# Predictions of a model fitted to DFT for real and hypothetical materials (not simulated directly)

When Li2AsNbO6 [P4mm] is calculated with ML-GW (G0W0@r2SCAN), the estimated band gap Eg is 4.06 eV.

When Na2SiTeS4 [P1] is calculated with ML-r2SCAN+rVV10, the conduction-band effective mass is 0.81 m0.

When the (21-34) surface of La2ZnNiO6 [R-3] is calculated with ML-RPBE, the N adsorption energy (RPBE) is 1.47 eV.

We ran ML-r2SCAN+rVV10 with HSE06 band edges on Fd-3m NdMg2(111) on I4/mmm Rb2HgO2(001) (remark: this method failed a lab check; 4f levels left out) and found that its n-SBH is 0.86 eV.